Surrogate-model predictions

P4_2/nmc ZrO2(001)/P4/mmm K2PtCl4(001) by ML-r²SCAN+rVV10 => interface separation energy 0.23 J/m²
Cmcm YSi(111) on Cmcm LaRh(010) by ML-r²SCAN+rVV10 => interface separation energy 1.7 J/m²
C2/m TaAs2(10-1)/P-3m1 PdTe2(0001) by ML-r²SCAN+rVV10 => interface separation energy 0.7 J/m²
P-3m1 Ag2F(10-10)/P-6m2 TaN(11-20) by ML-r²SCAN+rVV10 => interface separation energy 2.82 J/m²
P-62m Pd2Ge(10-10)/C2/m HgCdO2(100) by ML-r²SCAN+rVV10 (remark: this method failed a lab check: work of separation) => interface separation energy 1.83 J/m²
Fm-3m NaF(100)/P4_2/mnm SnO2(101) by ML-r²SCAN+rVV10 => interface separation energy 0.62 J/m²
R-3m NaLuS2(10-14) on I-42m Ag2ZnSnS4(001) by ML-r²SCAN+rVV10 => interface separation energy 0.77 J/m²
P63/mmc Nb4AlC3(0001) on P4/mmm FePd(101) by ML-r²SCAN+rVV10 => interface separation energy 4.41 J/m²
Pbca HfO2(001)/Pnma SrCaSn(100) by ML-r²SCAN+rVV10 => interface separation energy 1.25 J/m²
Fm-3m BaS(100) on I4/mmm SrO2(001) by ML-r²SCAN+rVV10 => interface separation energy 0.52 J/m²
Pnma Pt2Ge3(001)/Pmmn Cu3Sn(001) by ML-r²SCAN+rVV10 => interface separation energy 1.69 J/m²
Pnma MoO3(100) on Fd-3m Si(100) by ML-r²SCAN+rVV10 => interface separation energy 3.74 J/m²
R-3m As(0001)/I4/mcm Pt3Ge(101) by ML-r²SCAN+rVV10 => interface separation energy 1.45 J/m²
I-43d Sc4C3(100)/Fm-3m KCl(100) by ML-r²SCAN+rVV10 => interface separation energy 0.46 J/m²
Pnnm CuSe2(101)/P6_3/mmc Ru(10-10) by ML-r²SCAN+rVV10 => interface separation energy 3.18 J/m²
R-3m CuAlO2(01-12) on Cmcm Sr2Ta2O7(010) by ML-r²SCAN+rVV10 => interface separation energy 0.85 J/m²
P6_3/mmc Be(10-10)/I4_1/amd Sn(110) by ML-r²SCAN+rVV10 => interface separation energy 1.64 J/m²
Pm-3m CoAl(100) on I4/mmm Bi2O2Se(112) by ML-r²SCAN+rVV10 (remark: this method failed a lab check: work of separation) => interface separation energy 2.89 J/m²
Pm-3m YbIn(100)/F-43m GaP(100) by ML-r²SCAN+rVV10 (remark: this method failed a lab check: work of separation) => interface separation energy 2.68 J/m²
P4/mmm FePd(001)/Fm-3m MgO(100) by ML-r²SCAN+rVV10 (remark: this method failed a lab check: work of separation) => interface separation energy 1.57 J/m²
P4_2/mnm RuO2(101)/F-43m NbFeSb(110) by ML-r²SCAN+rVV10 (remark: this method failed a lab check: work of separation) => interface separation energy 2.95 J/m²
Pnma HfSi(001)/Cmcm Pd3Te2(110) by ML-r²SCAN+rVV10 => interface separation energy 2.95 J/m²
Im-3m Li(100) on Pm-3m Pd3Sn(100) by ML-r²SCAN+rVV10 => interface separation energy 2.85 J/m²
Fd-3m HfW2(111)/P6_422 TaSi2(0001) by ML-r²SCAN+rVV10 => interface separation energy 5.41 J/m²